| crystal | method | interface energy [J/m²] |
|---|---|---|
| interface between Cr₃Si and InAlP₂(001) | ML-r2SCAN | 1.7 |
| interface between Pt and SiGe(110) | ML-r2SCAN | -3.6 |